Q: What does ML-r2SCAN+rVV10 give for amorphous C55H23Al12Ti10 at 2.505 g/cm³ (remark: a learned potential made the glass)?
A: The Young's modulus of elasticity is 245 GPa.